| formula | symmetry | functional | effective hole mass [m0] |
|---|---|---|---|
| K$_{6}$NpO$_{6}$ | R-3 | ML-r2SCAN | 48 |